Surrogate-model predictions

Within estimated HSE06, Au_i diffusion in fluorite-type calcium fluoride (q = +1) is found to have a migration barrier of 1.27 eV.
Pt_i diffusion in wurtzite beryllium oxide (q = +2) was studied in surrogate HSE06, where its migration barrier equals 1.53 eV.
Fe_i diffusion in ZnSe (zinc selenide) (q = 0) was studied in ML-r2SCAN, where its migration barrier equals 0.52 eV.
Within ML-predicted r2SCAN, Cd_i diffusion in rhombohedral lanthanum aluminate (q = 0) is found to have a migration barrier of 1.03 eV.
Within surrogate r2SCAN, Ta_i diffusion in zinc-blende ZnS (q = +3) is found to have a migration barrier of 1.3 eV.
Within ML-predicted HSE06, Mg_i diffusion in corundum alumina (q = 0) is found to have a migration barrier of 1.75 eV.
Within estimated r2SCAN, Zn_i diffusion in anatase titanium dioxide (q = 0) is found to have a migration barrier of 0.86 eV.
Y_i diffusion in α-quartz silica (q = +3) was studied in ML-predicted r2SCAN, where its migration barrier equals 0.56 eV.
Within estimated r2SCAN, Na migration by the vacancy mechanism in Ni (Fm-3m) (fcc, on Ni's site, paired with a vacancy of Ni) is found to have a migration barrier of 1.46 eV.
C_i diffusion in AlN (aluminum nitride) (q = +4) was studied in ML-estimated HSE06, where its migration barrier equals 1.96 eV.
Sn_i diffusion in rhombohedral lithium tantalate (q = 0) was studied in ML-estimated HSE06, where its migration barrier equals 0.96 eV.
Pt migration by the interstitial mechanism in ZnTe (F-43m) (zinc-blende, charge 0) was studied in ML-estimated HSE06, where its migration barrier equals 0.59 eV.